At the ML-r²SCAN level, Cu2InZn6Zr2Ca [P4/mmm, tetragonal] (remark: without LO-TO splitting) shows a top zone-centre optical mode of 243 cm⁻¹. According to ML-r2SCAN+rVV10, ScBr3 [P6_3/mmc, hexagonal] (remark: without LO-TO splitting) has a top zone-centre optical mode of 302 cm⁻¹. At the ML-PBE0 level, ZrPbO3 [Pm-3m, cubic] (remark: without LO-TO splitting) shows a top zone-centre optical mode of 520 cm⁻¹. At the ML-r2SCAN+rVV10 level, AlGa2AsS3 [Cm, monoclinic] (remark: without LO-TO splitting) shows a top zone-centre optical mode of 481 cm⁻¹.